Compound, Symmetry, System, Functional, Remark, Result
tetragonal GeSSc, "P4/nmm, no. 129", "Sc_S + S_Sc antisite pair, charge: 0", ML-r2SCAN meta-GGA, -, formation energy of a pair of neighbouring anti-site defects 6.14 eV
rhombohedral Cr2F48Mg5V5 (01-15) surface, "R-3, no. 148", -, ML-r2SCAN+rVV10, -, surface energy σ 0.30 J/m2
Nb2Pd2Cd, P4/mbm, (201) surface, an ML model of the study of adsorption in HSE06 (starting from r2SCAN's structures), -, adsorption energy E_ads of H at the HSE06 level -0.93 eV
amorphous Si61Au20Ca19 oxide, -, -, ML-r2SCAN meta-GGA, a learned potential made the glass, static dielectric constant 7.07